{"compound": "Pm-3m BaSnO3(110) on Fdd2 Ba3P4(110)", "method": "ML-r²SCAN+rVV10", "remark": "this method failed a lab check", "separation work [J/m^2]": 1.25}
{"compound": "HfRh3/c-BN(001) contact", "method": "ML-r²SCAN with HSE06 band edges", "remark": "this method failed a lab check", "n-SBH [eV]": 3.51}
{"compound": "Sn(NH3)2F4", "space_group": "P21/c", "system": "interstitial F", "method": "ML-r²SCAN with HSE06 band edges", "remark": "further charges may be stable", "acceptor ionization energy (0/-) [eV]": 2.65}
{"compound": "Si3Sb", "space_group": "C2/m", "system": "(110) surface", "method": "ML-DFT (r2SCAN)", "surface energy σ [J/m^2]": 0.78}
{"compound": "Ba2Sr4HfZnB6O18", "space_group": "C2/m, monoclinic", "system": "(110) slab", "method": "ML-DFT (r2SCAN)", "VBM depth below vacuum [eV]": 5.11}
{"compound": "amorphous Ba0.78B0.15Al0.07O1.11", "method": "ML-r²SCAN+rVV10", "remark": "a learned potential made the glass", "gravimetric density [g cm⁻³]": 5.19}
{"compound": "titanium monosilicide/boron arsenide (110) contact", "method": "ML-DFT (r2SCAN)", "interface energy [J/m^2]": 1.05}
{"compound": "R-3m Ba3Nb2O8(0001) covered by Fm-3m sodium chloride (100)", "method": "ML-r²SCAN+rVV10", "remark": "this method failed a lab check", "separation work [J/m^2]": 0.41}
{"compound": "In0.5Ga0.5P/In0.375Al0.625P heterojunction, strained to GaAs0.875Sb0.125 (001)", "method": "ML-HSE06 with spin–orbit coupling", "remark": "this method failed a lab check", "barrier height for holes going from In0.5Ga0.5P to In0.375Al0.625P [eV]": 0.29}
{"compound": "platinum(II) sulfide (PtS)", "space_group": "P-6m2, hexagonal", "system": "S_i diffusion, path: the easiest", "method": "ML-r²SCAN on a learned potential's paths", "Em [eV]": 0.65}
{"compound": "Ge2Cu2Zn", "space_group": "Immm, orthorhombic", "method": "ML-DFT (r2SCAN)", "ωp [eV]": 7.01}
{"compound": "β-Al1.25Ga0.75O3/β-Al0.25In0.25Ga1.5O3 on β-Al1.5Ga0.5O3(−201)", "method": "an ML model of a dielectric-dependent hybrid with spin–orbit coupling", "remark": "this method failed a lab check", "barrier height for electrons going from β-Al1.25Ga0.75O3 to β-Al0.25In0.25Ga1.5O3 [eV]": -1.11}
{"compound": "Hf2Ni3CuLa2", "space_group": "P3m1, trigonal", "method": "ML-DFT (r2SCAN)", "formation energy from the elements [eV per atom]": -0.30}
{"compound": "Li2Cr2TiS6", "space_group": "C2/m, monoclinic", "system": "N_Li", "method": "ML-DD-RSH-CAM", "remark": "further charges may be stable", "acceptor ionization energy (0/-) [eV]": 1.57}
{"compound": "Ag2In2TeSe3", "space_group": "C2", "system": "N on Se's site", "method": "ML-hybrid DFT (HSE06)", "remark": "further charges may be stable", "acceptor ionization energy (0/-) [eV]": 0.07}
{"compound": "C22H20N6O10Zn", "space_group": "P-1, triclinic", "method": "ML-r²SCAN+rVV10", "mh* [m_0]": 11.1}
{"compound": "Sn(100) on C(110) (diamond structure)", "method": "ML-r²SCAN+rVV10 with HSE06 band edges", "n-SBH [eV]": 4.15}
{"compound": "aluminum orthoborate (AlBO3)", "space_group": "I-4m2, tetragonal", "method": "ML-DFT (r2SCAN)", "estimated band gap [eV]": 6.33}
{"compound": "In2Bi2TeMo2Au2S13", "space_group": "P-1, triclinic", "method": "ML-DFT (r2SCAN)", "clamped-ion permittivity ε∞ computed with the r2SCAN functional": 9.7}
{"compound": "R-3c aluminum fluoride (01-12)/Ibam Ba2ZnSb2(010) heterojunction", "method": "ML-r²SCAN+rVV10 with HSE06 band edges", "barrier height for holes going from AlF3 to Ba2ZnSb2 [eV]": -7.25}
{"compound": "R-3m KPrO2(10-14) on I-42d CuGaSe2(101)", "method": "ML-r²SCAN+rVV10", "remark": "this method failed a lab check", "separation work [J/m^2]": 0.60}
{"compound": "a-Hf0.9Sr0.1O1.9/silicon interface", "method": "ML-r²SCAN with hybrid band edges", "remark": "a learned potential made the glass; this method failed a lab check", "barrier height for electrons going from Si to Hf0.9Sr0.1O1.9 [eV]": 1.61}
{"compound": "Mg15Al13In3GaRh2", "space_group": "C2/m, monoclinic", "method": "ML-DFT (r2SCAN)", "estimated band gap [eV]": 0.00}
{"compound": "amorphous aluminum zirconium hafnium oxynitride (Zr/(Al+Zr+Hf) = 0.29, Hf/(Al+Zr+Hf) = 0.21, N/(N+O) = 0.5)", "method": "ML-r²SCAN+rVV10", "remark": "a learned potential made the glass", "gravimetric density [g cm⁻³]": 5.60}